These calculated values have been blurred a little, so none is exact

m-zirconia, nearest-neighbor Ge_Zr–Sr_Zr pair / approximate HSE06 hybrid DFT (remark: the host may rearrange around Ge_Zr–Sr_Zr(+1); a lower state of Ge_Zr–Sr_Zr(+1) may be missing; the host may rearrange around Ge_Zr–Sr_Zr(0)) / E_CBM - E(0/1+) 4.29 eV
carbon (space group No. 227), nearest-neighbor Be_C–N_C pair / approximate HSE06 hybrid DFT / E_CBM - E(0/1+) 5.33 eV
sinoite (disilicon dinitride oxide), nearest-neighbor B_Si–P_Si pair / approximate HSE06 hybrid DFT (remark: some electrons of B_Si–P_Si(-4) may be the host's own; B_Si–P_Si(-4) may not be converged; the host may rearrange around B_Si–P_Si(-4)) / E_CBM - E(4-/2-) 0.14 eV
β-Si3N4 (space group P63/m), C on Si's site next to P on Si's site / approximate HSE06 hybrid DFT / E_CBM - E(3-/1-) 1.37 eV
c-boron nitride, nearest-neighbor C_B–O_N pair / approximate HSE06 hybrid DFT / E_CBM - E(1-/0) 0.39 eV
monoclinic hafnium oxide, nearest-neighbor S_O–Sc_Hf pair / approximate HSE06 hybrid DFT (remark: a level of S_O–Sc_Hf may be missing) / E_CBM - E(1-/1+) 3.14 eV
silicon, nearest-neighbor Se_Si–O_i pair / approximate HSE06 hybrid DFT / E_CBM - E(0/1+) 0.16 eV
rutile SnO2 (space group P42/mnm), Al on Sn's site next to N on O's site / approximate HSE06 hybrid DFT (remark: Al_Sn–N_O(+3) has rearranged away from the named sites) / E_CBM - E(1-/3+) 1.39 eV
hafnon (hafnium silicate), nearest-neighbor B_Si–La_Hf pair / approximate HSE06 hybrid DFT (remark: the host may rearrange around B_Si–La_Hf(+1)) / E_CBM - E(0/1+) 6.6 eV
wurtzite AlN (space group P63mc), C on N's site next to a vacancy of Al / approximate HSE06 hybrid DFT (remark: C_N–v_Al(+3) can rearrange into a lower defect; C_N–v_Al(+3) may not be converged; C_N–v_Al(+2) can rearrange into a lower defect; C_N–v_Al(+2) may not be converged; C_N–v_Al can rearrange into a lower defect) / E_CBM - E(2+/3+) 5.02 eV
wurtzite ZnO (space group P63mc), Ag on Zn's site next to Ga on Zn's site / approximate HSE06 hybrid DFT / E_CBM - E(0/1+) 2 eV
low quartz (silica), nearest-neighbor Hf_Si–Mg_Si pair / approximate HSE06 hybrid DFT (remark: the host may rearrange around Hf_Si–Mg_Si(0)) / E_CBM - E(1-/0) 4.58 eV